Formula & Space group & Case & Theory & Result \\
\hline
ScCoO3 & Cmcm & - & ML-HSE06 & predicted bandgap 3.43 eV \\
La3TiN4 & Pmn21 & (2 1 0) surface & ML-r²SCAN & specific surface energy 0.85 J/m² \\
AgSmHP3O10 & P2 & at 300 K & ML-r²SCAN & lattice contribution to thermal conductivity in the isotopically pure limit 1.31 W m-1 K-1 \\
Mg4NiIr15 & P4/mmm & - & ML-r²SCAN & predicted bandgap 0.00 eV \\